Estimated by a model fitted to DFT

Ag(111) (Fm3̄m)/ZrSiSe(001) (P4/nmm) was studied in ML-predicted r2SCAN+rVV10, where its work of separation W_sep equals 0.81 J m⁻².
Within ML-predicted r2SCAN+rVV10, Be(0001) on a C40-type NbSi₂(112̄1) substrate (remark: this method has passed no lab check, and failed one on pairs that react) is found to have a work of separation W_sep of 2.91 J m⁻².
Pm-3m MgPd(111) on P63mc MgTe(10-10) was studied in ML-predicted r2SCAN+rVV10 (remark: this method failed a lab check: work of separation), where its work of separation W_sep equals 1.48 J m⁻².
Within ML-predicted r2SCAN+rVV10, GdScO₃(100) (Pnma)/HgF₂(110) (Fm3̄m) is found to have a work of separation W_sep of 2.58 J m⁻².
Within ML-predicted r2SCAN+rVV10, AgCuS(010) (Cmcm)/ZnAl₂O₄(110) (Fd3̄m) is found to have a work of separation W_sep of 0.77 J m⁻².
Hf₃Ge₂(110) (P4/mbm)/Sr₂Sn(100) (Pnma) was studied in ML-predicted r2SCAN+rVV10 (remark: this method failed a lab check: work of separation), where its work of separation W_sep equals 1.67 J m⁻².
Within ML-predicted r2SCAN+rVV10, P42/mnm MoO2(001) on I4/mmm Ba2HfS4(001) (remark: this method failed a lab check: work of separation) is found to have a work of separation W_sep of 1.33 J m⁻².
Within ML-predicted r2SCAN+rVV10, I4/mcm Mo2B(101) on Cmc21 BaZnF4(110) (remark: this method failed a lab check: work of separation) is found to have a work of separation W_sep of 1.6 J m⁻².
Within ML-predicted r2SCAN+rVV10, HfB₁₂(110) (Fm3̄m)/Ba₃SnO(110) (Pm3̄m) is found to have a work of separation W_sep of 2.07 J m⁻².
P-3m1 CaMg2N2(10-11) on P-3m1 MgAl2C2(10-11) was studied in ML-predicted r2SCAN+rVV10, where its work of separation W_sep equals 2.75 J m⁻².
Within ML-predicted r2SCAN+rVV10, Fm-3m Cu(100) on Fm-3m PbSe(111) (remark: this method failed a lab check: work of separation) is found to have a work of separation W_sep of 0.79 J m⁻².
La(110) (Fm3̄m)/W₂C(010) (Pbcn) was studied in ML-predicted r2SCAN+rVV10, where its work of separation W_sep equals 3.91 J m⁻².
LaNi₂(111) (Fd3̄m)/PdCu₃(100) (Pm3̄m) was studied in ML-predicted r2SCAN+rVV10, where its work of separation W_sep equals 2.91 J m⁻².
Pt(111) (Fm3̄m)/Ti₂O₃(011̄2) (R3̄c) was studied in ML-predicted r2SCAN+rVV10, where its work of separation W_sep equals 3.1 J m⁻².
Within ML-predicted r2SCAN+rVV10, RbAlF₄(001) (P4/mbm)/BaHCl(001) (P4/nmm) is found to have a work of separation W_sep of 0.07 J m⁻².
CuSe₂(010) (Pnnm)/Te₂SO₇(010) (Pmn2₁) was studied in ML-predicted r2SCAN+rVV10 (remark: this method failed a lab check: work of separation), where its work of separation W_sep equals 0.09 J m⁻².